Surrogate-model predictions

hexagonal Sr(0001) covered by hexagonal PtSb(10-10) | estimated r2SCAN+rVV10 | work of separation 1.91 J/m²
cubic K2S(110) covered by rhombohedral LaAlO3(11-20) | estimated r2SCAN+rVV10 | work of separation 0.76 J/m²